SrF2(111) [Fm-3m] on top of IrSi(010) [Pnma] by ML-r2SCAN+rVV10 (remark: this method failed a lab check) -> work of separation 0.79 J/m²
NaF(100) [Fm-3m] on top of RbF(100) [Fm-3m] by ML-r2SCAN+rVV10 (remark: this method failed a lab check) -> work of separation 0.23 J/m²
P6222 NbGe2(10-11) on Cmcm Ta3N5(110) by ML-r2SCAN+rVV10 (remark: this method failed a lab check) -> work of separation 1.63 J/m²
Nb5N6(0001) [P6_3/mcm] on top of BaMg2Sb2(0001) [P-3m1] by ML-r2SCAN+rVV10 (remark: this method failed a lab check) -> work of separation 1.61 J/m²
BaTe(100) [Fm-3m] on top of Y2O3(110) [Ia-3] by ML-r2SCAN+rVV10 (remark: this method failed a lab check) -> work of separation 0.65 J/m²
InGaAs2(001) [P-4m2] [zincblende (100)] on top of Hf5Te4(110) [I4/m] by ML-r2SCAN+rVV10 (remark: this method failed a lab check) -> work of separation 0.93 J/m²
VRh3(100) [Pm-3m] on top of PdP2O6(210) [Pmna] by ML-r2SCAN+rVV10 (remark: this method failed a lab check) -> work of separation 2.29 J/m²
Tm2O3(110) [Ia-3] on top of SnO2(101) [P4_2/mnm], lattice match 2 by ML-r2SCAN+rVV10 (remark: this method failed a lab check) -> work of separation 1.93 J/m²